Approximate values: calculated results with some random noise added.

Approximate HSE06 hybrid DFT predicts the E_b for Fermi energy at the valence band edge (energy released on pairing) for the Al_Si-V_C associate in 3C-carborundum (No. 216) (remark: Al_Si(0) may not be converged) to be 1.29 eV.
In this work, the E_b for Oᵢ′′ + Oᵢ′′ → (Oᵢ–Oᵢ)′′′′ (energy released on pairing) for interstitial O next to interstitial O in cubic Y2O3 (Ia-3) (remark: O_i–O_i(-4) is lower with its parts further apart) at the approximate HSE06 hybrid DFT level is about -1.0 eV.
With the approximate HSE06 hybrid DFT functional, the E_b for Si_Ga• + Fᵢ× → (Si_Ga–Fᵢ)• (energy released on pairing) for the Si_Ga-Fᵢ associate in InGaZnO₄ (indium gallium zinc oxide) (No. 10, ordered alloy phase) (remark: Si_Ga–F_i can rearrange into a lower defect; F_i can rearrange into a lower defect) works out to -0.24 eV.
Turning to the Al_Sc-Zr_Sc associate in cubic scandium(III) oxide, the approximate HSE06 hybrid DFT E_b for Fermi energy at the conduction band edge (energy released on pairing) amounts to about 0.49 eV.
The approximate HSE06 hybrid DFT number for the E_b for Fermi energy at the conduction band edge (energy released on pairing) of the Ga_Si-S_O associate in low quartz (silicon dioxide) is about 0.9 eV.
Question: For the Si_B-V_N associate in BN (boron nitride) (No. 216) (remark: v_N can rearrange into a lower defect), what is the E_b for Si_B× + V_N′ → (Si_B–V_N)′ (energy released on pairing) in approximate r2SCAN meta-GGA? Answer: about 6.0 eV.
The approximate PBE0 value of the E_b for Al_Si′ + Naᵢ• → (Al_Si–Naᵢ)× (energy released on pairing) for the Al_Si-Naᵢ associate in alpha-quartz silicon dioxide is 1.10 eV.
